ML-r2SCAN+rVV10 predicts that hexagonal GaS(0001) with a tetragonal CaHI(001) overlayer has a shortest interfacial contact distance of 3.7 angstrom.

ML-r2SCAN+rVV10 and r2SCAN predicts that S4Cl2O15 in P1, triclinic has a largest longitudinal piezoelectric charge coefficient of 6 pC/N.

ML-r2SCAN meta-GGA gives BaIr2Si2 in C2/c, monoclinic a best-axis ρλ of 26 ×10⁻¹⁶ Ω m².

ML-r2SCAN meta-GGA predicts that Fe2GaGe in Fm-3m, cubic has a Poisson ratio of 0.30.